Machine-learning estimates for possibly hypothetical materials (not first-principles results).

ML-r2SCAN+rVV10 with HSE06 band edges predicts that the tetragonal NbPd3(001)/apatite Ca5P3O12F(0001) interface (remark: this method failed a lab check) has a φ_Bn of 2.88 eV.